Surrogate-model predictions

crystal & symmetry & system & method & remark & result \\
\hline
4H-SiC & P63mc & substitutional Li on the C site in the first coordination shell of B on the C sublattice & ML-HSE06 & shallow levels aren't counted & transition level above valence band (+1/0) 0.98 eV \\
Hf0.5Zr0.5O2 in hafnia's polar orthorhombic form, with Hf and Zr in alternate (001) planes & - & complex of Ta substituting for Hf and Be substituting for Hf at nearest-neighbour separation & ML-HSE06 & shallow levels aren't counted & distance of the -3/-5 level below the conduction band 0.23 eV \\
monoclinic HfO2 & - & C_i-Cu_i pair & ML-estimated HSE06 & - & binding energy when E_F lies at the conduction band's bottom 0.52 eV \\
alpha-BeO & - & Ca substituting for Be paired with the P-on-O substitution at nearest-neighbour distance & ML-HSE06 & shallow levels aren't counted & thermodynamic -1/-3 level above the valence band 9.28 eV \\
hafnon, HfSiO4 & - & nearest-neighbour pair of Na on the Hf sublattice and Zn at a site normally held by Hf & surrogate HSE06 & - & charge-neutral pair binding energy 0.97 eV \\
Si & - & substitutional Be on the Si sublattice diffusing with a Si vacancy in charge state 0, diamond-cubic & surrogate r2SCAN & - & long-range migration barrier 1.77 eV \\
β-Ga2O3 & C2/m & interstitial Li beside a Cu_i interstitial & ML-estimated HSE06 & shallow levels aren't counted & +2/0 level, VBM-referenced 3.66 eV \\
wurtzite GaN & - & Ag_Ga-Se_N complex & surrogate HSE06 & - & binding energy at E_F = mid-gap 1.38 eV \\
ZrO2 & P42/nmc & Ta interstitial in the +3 charge state, tetragonal & ML-predicted r2SCAN & - & migration energy 1.89 eV \\
α-Al2O3 & - & P on Al's site next to interstitial Mn & ML-HSE06 & - & binding energy (positive if they attract) (P_Al(+2) + Mn_i(+3) → P_Al–Mn_i(+5)) -1.9 eV \\
SiGe, ordered as zinc blende (the real alloy is random) & - & complex of Au replacing a Si atom and an O atom at an interstitial site & ML-HSE06 & - & binding energy (positive if they attract) (Au_Si(-2) + O_i(0) → Au_Si–O_i(-2)) 0.22 eV \\
wurtzite AlN & - & S on N's site next to Y on Al's site & estimated HSE06 & shallow levels aren't counted & +1/0 level relative to the VBM 5.04 eV \\
ZB GaAs & - & tungsten substituting for gallium beside a B_Ga substitution & ML-HSE06 & - & binding energy of the pair in charge state -1 0.02 eV \\
zinc-blende AlAs & F-43m & boron substituting for aluminum next to an extra, interstitial hydrogen atom & estimated HSE06 & shallow levels aren't counted & energy of the +1/-1 transition above the valence band top 0.98 eV \\